Surrogate-model predictions

* I4/mmm WSi2(110) on Cmcm TiSi2(021): surrogate r²SCAN+rVV10 work of separation 2.8 J/m²
* hexagonal Co(0001) deposited on tetragonal PbTiO3(100): surrogate r²SCAN+rVV10 (remark: this method failed a lab check: work of separation) work of separation 1.5 J/m²
* Ca3Ti2O7(100) deposited on BaMg2As2(0001): surrogate r²SCAN+rVV10 work of separation 1.4 J/m²
* Ni(111) deposited on NiB(010): surrogate r²SCAN+rVV10 work of separation 3.9 J/m²
* BaNbO3(100) deposited on Ni3B(001): surrogate r²SCAN+rVV10 work of separation 2.6 J/m²
* Hf2Ge(101) deposited on TiH2(101): surrogate r²SCAN+rVV10 work of separation 2.3 J/m²
* Pm-3m MgPd(110) on I41/amd Mo2N(101): surrogate r²SCAN+rVV10 work of separation 3.3 J/m²
* TiSi(210) deposited on ScTaO4(010): surrogate r²SCAN+rVV10 (remark: this method failed a lab check: work of separation) work of separation 1.2 J/m²
* RbTmO2(0001) deposited on Sr3Sn2O7(100): surrogate r²SCAN+rVV10 work of separation 0.4 J/m²
* Pnma LaCrO3(100) on P21/m ZrSe3(001): surrogate r²SCAN+rVV10 work of separation 0.4 J/m²
* P6/mmm TaB2(10-11) on R-3m RbLaS2(10-14): surrogate r²SCAN+rVV10 (remark: this method failed a lab check: work of separation) work of separation 1 J/m²
* TbZn(111) deposited on Al4CO4(110): surrogate r²SCAN+rVV10 (remark: this method failed a lab check: work of separation) work of separation 2.2 J/m²